Rough figures, taken from calculations and perturbed at random

crystal & space group & case & functional & remark & result \\
\hline
4H-SiC & - & complex of a B atom occupying a C site and a vacancy on the Si site & approximate HSE06 & B_C–v_Si(-2) can rearrange into a lower defect; B_C–v_Si can rearrange into a lower defect & ε(-2/-3) above the valence band maximum 2.72 eV \\
β-Ga2O3 & C2/m & substitutional S on the O site as a nearest neighbour of one C atom in place of a host O atom & approximate HSE06 & at or just beyond a band edge in HSE06 & 0/-2 level relative to the VBM 3.7 eV \\
α-Al2O3 & - & Ca on Al's site next to Zn on Al's site & approximate HSE06 & the host may rearrange around Ca_Al–Zn_Al(+1) & +1/0 level relative to the VBM 1.02 eV \\
α-quartz GeO2 & - & Mg_Ge substitution & approximate HSE06 & the host may rearrange around Mg_Ge(0); the host may rearrange around Mg_Ge(+1) & +1/0 charge-state transition energy above the VBM 0.63 eV \\
h-BN & P63/mmc & substitutional Si on the B site next to the Si_B substitutional defect & approximate HSE06 & Si_B–Si_B(-2) has rearranged away from the named sites & location of ε(0/-2) above the valence band edge 4.17 eV \\
hexagonal La2O3 & - & nearest-neighbour pair of Hf substituting for La and Sr occupying one La site & approximate HSE06 & - & transition level for -1/-2 relative to the VBM 5.09 eV \\
monoclinic HfO2 & P21/c & Ta on Hf's site next to interstitial N & approximate HSE06 & Ta_Hf–N_i(-2) can rearrange into a lower defect; Ta_Hf–N_i can rearrange into a lower defect & ε(0/-2) referenced to the valence band edge 2.96 eV \\
monoclinic ZrO2 & - & W replacing a Zr atom & approximate HSE06 & - & location of ε(0/-1) above the valence band edge 4.47 eV \\